Learned estimates of DFT results for possibly hypothetical materials (not calculations).

At the ML-r2SCAN+rVV10 with HSE06 band edges level, the Sc(0001)/rock salt-structured SrO(001) interface shows an n-type barrier height of 0.5 eV.
According to ML-r2SCAN+rVV10 with HSE06 band edges, the Co(0001)/SiO₂(100) (rutile type) interface has an n-type barrier height of 3.0 eV.
At the ML-r2SCAN+rVV10 with HSE06 band edges level, the Sb(0001)/Hf-terminated orthorhombic perovskite-structured SrHfO₃(010) interface shows an n-type barrier height of 3.4 eV.
According to ML-r2SCAN+rVV10 with HSE06 band edges, the In(101)/fluorite-structured PbF₂(111) interface has an n-type barrier height of 1.8 eV.
According to ML-r2SCAN+rVV10 with HSE06 band edges, the Pt(001)/lithium niobate-structured LiTaO₃(101̄0) interface has an n-type barrier height of 2.2 eV.
At the ML-r2SCAN+rVV10 with HSE06 band edges level, the Pb(111)/In₂O₃(0001) (corundum type) interface shows an n-type barrier height of -0.3 eV.
According to ML-r2SCAN+rVV10 with HSE06 band edges, the RuAl(110)/delafossite-structured CuAlO₂(011̄2) interface has an n-type barrier height of 1.9 eV.
At the ML-r2SCAN+rVV10 with HSE06 band edges level, the La(111)/rutile-structured MgF₂(100) interface shows an n-type barrier height of 1.7 eV.
At the ML-r2SCAN+rVV10 with HSE06 band edges level, the Cr(110)/X1 oxyorthosilicate-structured La₂SiO₅(1̄01) interface shows an n-type barrier height of 2.1 eV.
At the ML-r2SCAN+rVV10 with HSE06 band edges level, the Ag(111)/spinel-structured MgGa₂O₄(001) interface shows an n-type barrier height of 1.5 eV.
At the ML-r2SCAN+rVV10 with HSE06 band edges level, the K(110)/TiO₂(100) (rutile type) interface shows an n-type barrier height of 0.2 eV.
According to ML-r2SCAN+rVV10 with HSE06 band edges, the Ag(111)/rock salt-structured KBr(001) interface has an n-type barrier height of 2.4 eV.
At the ML-r2SCAN+rVV10 with HSE06 band edges level, Bi(0001) on BaO(001) (rock salt structure) shows an n-type barrier height of 1.9 eV.
According to ML-r2SCAN+rVV10 with HSE06 band edges, the Sn(100)/lithium niobate-structured LiNbO₃(112̄0) interface has an n-type barrier height of 0.7 eV.
At the ML-r2SCAN+rVV10 with HSE06 band edges level, the Zn(0001)/shcherbinaite-structured V₂O₅(001) interface shows an n-type barrier height of 0.5 eV.
At the ML-r2SCAN+rVV10 with HSE06 band edges level, Fe(110) on YAlO3(100) (orthorhombic perovskite structure) shows an n-type barrier height of 3.0 eV.
According to ML-r2SCAN+rVV10 with HSE06 band edges, the Os(0001)/ZrO2-terminated cubic perovskite-structured BaZrO₃(001) interface has an n-type barrier height of 2.0 eV.
At the ML-r2SCAN+rVV10 with HSE06 band edges level, the Ir(111)/rock salt-structured NaCl(001) interface shows an n-type barrier height of 3.6 eV.
At the ML-r2SCAN+rVV10 with HSE06 band edges level, Cd(0001) on BaO(110) (rock salt structure) shows an n-type barrier height of 0.7 eV.
According to ML-r2SCAN+rVV10 with HSE06 band edges, the Re(0001)/rock salt-structured BaO(001) interface has an n-type barrier height of 1.0 eV.
At the ML-r2SCAN+rVV10 with HSE06 band edges level, TiAl(101) on SrO(110) (rock salt structure) shows an n-type barrier height of 0.7 eV.
According to ML-r2SCAN+rVV10 with HSE06 band edges, TiN(001) on LaInO3(100) (orthorhombic perovskite structure) has an n-type barrier height of 0.8 eV.
According to ML-r2SCAN+rVV10 with HSE06 band edges, the RuAl(110)/wolframite-structured InTaO₄(010) interface has an n-type barrier height of 1.6 eV.
At the ML-r2SCAN+rVV10 with HSE06 band edges level, Pt(001) on PbF2(111) (fluorite structure) shows an n-type barrier height of 3.2 eV.